Values estimated by a neural network for possibly hypothetical materials.

compound & space group & case & theory & remark & result \\
\hline
Sr2Ru2Rh3B4 & Fmmm, #69 & - & ML-DFT (r2SCAN) & - & ħω_p (intraband, unscreened) 3.22 eV \\
Y6Mn2In & Immm & - & ML-DFT (r2SCAN) & - & C66 31.8 GPa \\
Bi4MgO9 & P2/c, #13 & - & ML-DFT (r2SCAN) & - & ω_LO,max 658 1/cm \\
Sc9Al4In3Rh16 & P21, #4 & - & ML-DFT (r2SCAN) & - & ε_2 at 633 nm 14.5 \\
LiCa3TaO6 & R-3c, #167 & - & ML-DFT (r2SCAN) & - & estimated derivative of the smallest direct gap with respect to ln V -0.14 eV \\
Pd(111) on YB2(10−11) (aluminium diboride structure) & - & - & ML-r2SCAN+rVV10 & - & film–substrate separation 1.88 angstrom \\
Hg2Cd2GeS6 & Cc, #9 & - & ML-hybrid DFT (HSE06) & - & below-gap reflectance 0.178 \\
La2ScCu2 & P4/mbm, #127 & - & ML-DFT (r2SCAN) & - & spin polarization of the current -4 % \\
Zn2NiS3 & P-3m1, #164 & at T = 300 K & ML-DFT (r2SCAN) & - & median lifetime of heat-carrying phonons 4.6 ps \\
double perovskite La2NiPtO6 & - & - & ML-r2SCAN+U & - & Debye temp. (from avg. phonon frequency) 593 K \\
HfTi2V2Bi5 & Pmm2, #25 & - & ML-DFT (r2SCAN) & - & E_form (SOC) -0.13 eV/atom \\
YAgPdGa & Pmmm & - & ML-DFT (r2SCAN) & - & interband ε_2 at 0.5 eV 58 \\
Mg3Ag12Ga & P4/mmm, #123 & - & ML-DFT (r2SCAN) & - & root-mean-square Fermi velocity 11.5 ×10⁵ m/s \\
tantalum ditelluride & C2/m, #12 & - & ML-r2SCAN+rVV10 & - & average phonon wavenumber 125 1/cm \\
Mg2Zn2Ir3Pd & I4/mmm, #139 & - & ML-DFT (r2SCAN) & - & C33 221 GPa \\
Mo(110) bonded to Mg-terminated cubic perovskite-structured KMgF3(001) & - & - & ML-r2SCAN+rVV10 & - & film–substrate separation 2.48 angstrom \\
NaYb6AsS3N & P-3c1, #165 & - & ML-DFT (r2SCAN) & - & spectral width of the hyperbolic regime 0.000 eV \\
CrOsO5 & C2/c & - & ML-r2SCAN+U shifted to the HSE06 gap & - & birefringence at 589 nm 1.56 \\
Ga3O3(VO4) & R3m & - & ML-DFT (r2SCAN) & - & conduction-band polaron binding energy 342 meV \\
CsErO2 & R-3m, #166 & missing Er atom, under the most favorable growth conditions for the defect & ML-r2SCAN with HSE06 band edges & further charges may be stable & formation energy at the VBM for charge state +1 4.30 eV \\
CdSbP & Pmn21 & - & ML-r2SCAN + spin-orbit coupling & - & electronic band gap at the r2SCAN+SOC level 0.52 eV \\
TiRu4Au & F-43m, #216 & - & ML-DFT (r2SCAN) & - & magnetization M 0.003 Bohr magnetons per atom \\
Er4Ni3Pd3Pt6 & P-3m1, #164 & - & ML-DFT (r2SCAN) & - & Poisson's ratio 0.336 \\
Rh2Fe2Pt & C2/m & - & ML-DFT (r2SCAN) & - & spin polarization P at the Fermi energy -33 % \\
BaCu3In2 & P63/mmc, #194 & - & ML-DFT (r2SCAN) & - & interband ε_2 at 5 eV 4.98 \\
Sn3H3N3S2 & P21/c, #14 & - & ML-r2SCAN+rVV10 & - & average phonon wavenumber 688 1/cm \\
Ce4AuN4Br3 & Amm2 & - & ML-r2SCAN shifted to the HSE06 gap & - & static refractive index n(0) 2.72 \\
ScReNiIrOs2 & I4mm, #107 & - & ML-DFT (r2SCAN) & - & estimated SOC-corrected band gap 0.00 eV \\
Sc2Ti2Cu4GeF & C2/c, #15 & - & ML-DFT (r2SCAN) & - & interband ε_2 at 0.5 eV 47 \\
tetragonal tungsten bronze Sr3Nb5O15 & - & - & ML-DFT (r2SCAN) & - & elastic anisotropy index Aᵁ 0.44 \\
Hf2Ti4Zn4Sn3Sb4Pt3 & I-42m, #121 & - & ML-DFT (r2SCAN) & - & absolute value of the hydrostatic piezoelectric charge coefficient 0.12 pC/N \\
CaYAs & P4/nmm & - & ML-DFT (r2SCAN) & - & worst-axis ρ_0λ 167 ×10⁻¹⁶ Ω m² \\